Estimated by a model fitted to DFT

compound  method  remark  work of separation [J/m²]
Mo(110)/C-type Pr$_{2}$O$_{3}$(100)  estimated r2SCAN+rVV10  this method failed a lab check: work of separation  1.6